formula & space group & method & direct absorption onset at α = 10 μm⁻¹ [eV] \\
\hline
Ag2 Ba1 Bi2 Pb3 Te4 & #215 & ML-r²SCAN shifted to the HSE06 gap + SOC & 0.98 \\
Ba13 Cd8 P22 Si6 & #121 & ML-r²SCAN+rVV10 shifted to the HSE06 gap & 2.57 \\
Bi1 O11 Ra2 Ta1 V2 & #14 & ML-r²SCAN shifted to the HSE06 gap & 4.80 \\
La10Be5Tl6CO17 & P3m1 & ML-r²SCAN shifted to the HSE06 gap & 2.02 \\
strontium rhodium titanium oxide Sr4Rh2TiO9 & #150 & ML-r²SCAN shifted to the HSE06 gap & 3.94 \\
C20H24N2O6Ge2 & #2 & ML-r²SCAN+rVV10 shifted to the HSE06 gap & 4.32 \\
Mn2 O7 S2 & #2 & ML-r²SCAN shifted to the HSE06 gap & 6.41 \\
sodium gallium copper fluoride NaGaCu2F8 & #97 & ML-r²SCAN shifted to the HSE06 gap & 5.99 \\